Approximate values from a learned model for real and hypothetical materials:

[ML-r²SCAN] monoclinic InGa3Sc (#8): resistivity times mean free path along worst axis = 19.6 ×10⁻¹⁶ Ω m²
[ML-r²SCAN] monoclinic Ga3Co2Sr3 (#12): resistivity times mean free path along worst axis = 55 ×10⁻¹⁶ Ω m²
[ML-r²SCAN] monoclinic Ag5MoZr6 (#10): resistivity times mean free path along worst axis = 21.9 ×10⁻¹⁶ Ω m²
[ML-r2SCAN+rVV10] monoclinic IrK2Te6 (#12): resistivity times mean free path along worst axis = 286 ×10⁻¹⁶ Ω m²
[ML-r²SCAN] rhombohedral Mo3Se4 (#148): resistivity times mean free path along worst axis = 89 ×10⁻¹⁶ Ω m²
[ML-r²SCAN] Hf4Ta4Fe2PdAu (P1): resistivity times mean free path along worst axis = 38.6 ×10⁻¹⁶ Ω m²
[ML-r²SCAN] orthorhombic Au7NiCu7ZnLa4 (#25): resistivity times mean free path along worst axis = 28.0 ×10⁻¹⁶ Ω m²
[ML-r²SCAN] tetragonal PdRhSn6 (#123): resistivity times mean free path along worst axis = 15.8 ×10⁻¹⁶ Ω m²